Calculated results with some random noise added

Hf0.5Zr0.5O2 in hafnia's polar orthorhombic form, with Hf and Zr in alternate (001) planes, one La atom in place of a host Hf atom as a nearest neighbour of La occupying one Hf site
functional: approximate HSE06
remark: the host may rearrange around La_Hf–La_Hf(+2); La_Hf–La_Hf can rearrange into a lower defect; the host may rearrange around La_Hf(+2)
complex binding energy with E_F at the host's own trapped hole's level: 0.28 eV

4H-SiC, complex of boron on the carbon site and substitutional germanium on the silicon sublattice
functional: approximate HSE06
fixed-charge binding energy (q = 0): -0.02 eV